Estimated by a model fitted to DFT

At the ML-HSE06 level, Ti occupying one Si site paired with an interstitial Be atom at nearest-neighbour distance in 4H-SiC (P63mc) (remark: shallow levels aren't counted) shows a +2/+1 charge-state transition energy above the VBM of 1.86 eV.

According to ML-estimated HSE06, B on Hf's site next to Ca on Hf's site in monoclinic HfO2 (remark: shallow levels aren't counted) has a transition level above valence band (0/-1) of 0.93 eV.

At the ML-estimated HSE06 level, S on O's site next to Ti on Al's site in α-Al2O3 (remark: shallow levels aren't counted) shows a position of the 0/-1 level above the VBM of 6.16 eV.

At the ML-HSE06 level, interstitial Fe immediately neighbouring a single Zr vacancy in HfZrO4 (Pc) (an ordered alloy) (remark: shallow levels aren't counted) shows a transition level for +2/+1 relative to the VBM of 1.25 eV.